Estimates from a network trained on simulations for possibly hypothetical materials:

When the ytterbium nickel phosphide YbNi4P12 in Im-3 is calculated with ML-r²SCAN, the spin polarisation of the current is 7 %.
We ran ML-r2SCAN+U on VSc2O6 in P42/mnm and found that its spin polarisation of the current is -93 %.
We ran ML-r²SCAN on the manganese vanadium iron germanide Mn4V6Fe11Ge10 in R-3m and found that its spin polarisation of the current is 14 %.
We ran ML-r²SCAN on NiScTe2 in P3m1 and found that its spin polarisation of the current is -6 %.
When Sr3Ce2 in P21/m is calculated with ML-r²SCAN, the spin polarisation of the current is -2 %.
We ran ML-r²SCAN on PuSi2 in Fd-3m and found that its spin polarisation of the current is -29 %.
We ran ML-r²SCAN on intermetallic MoPtScRu in F-43m and found that its spin polarisation of the current is 13 %.
We ran ML-r²SCAN on intermetallic Fe4Pd in I4/m and found that its spin polarisation of the current is 67 %.